ML estimates for real and hypothetical materials

1. Ba(110) on ZrN(001) (rock salt structure): ML-r²SCAN+rVV10 (remark: this method failed a lab check) W$_{sep}$ 1.00 J/m2
2. Pb(001) coating on S-ended Ti$_{2}$SC(0001) (211 MAX structure): ML-r²SCAN+rVV10 (remark: this method failed a lab check) W$_{sep}$ 0.99 J/m2
3. Ni(111) coating on InTaO$_{4}$(010) (wolframite structure): ML-r²SCAN+rVV10 (remark: this method failed a lab check) W$_{sep}$ 1.64 J/m2
4. Au(111) on AlN(10−10) (wurtzite structure): ML-r²SCAN+rVV10 (remark: this method failed a lab check) W$_{sep}$ 1.82 J/m2
5. K(110) coating on Ta$_{3}$N$_{5}$(110) (pseudobrookite structure): ML-r²SCAN+rVV10 (remark: this method failed a lab check) W$_{sep}$ 0.80 J/m2
6. Ru(0001) coating on Sr-ended SrSnO$_{3}$(010) (orthorhombic perovskite structure): ML-r²SCAN+rVV10 (remark: this method failed a lab check) W$_{sep}$ 0.96 J/m2
7. Pt(111) on MoO2(100) (tugarinovite structure): ML-r²SCAN+rVV10 (remark: this method failed a lab check) W$_{sep}$ 1.72 J/m2
8. Sb(0001) coating on Pt$_{2}$Si(100) (ThH2 structure): ML-r²SCAN+rVV10 (remark: this method failed a lab check) W$_{sep}$ 1.32 J/m2
9. Os(0001) coating on CaTiO$_{3}$(001) (orthorhombic perovskite structure): ML-r²SCAN+rVV10 (remark: this method failed a lab check) W$_{sep}$ 1.33 J/m2
10. Zr(0001) coating on Ta$_{2}$C(01$\bar{1}$2) (anti-CdI2 structure): ML-r²SCAN+rVV10 (remark: this method failed a lab check) W$_{sep}$ 4.03 J/m2
11. AgMg(110) on PbWO4(101) (scheelite structure): ML-r²SCAN+rVV10 (remark: this method failed a lab check) W$_{sep}$ 0.69 J/m2
12. Os(0001) coating on LaAlO$_{3}$(11$\bar{2}$0) (rhombohedral perovskite structure): ML-r²SCAN+rVV10 (remark: this method failed a lab check) W$_{sep}$ 1.44 J/m2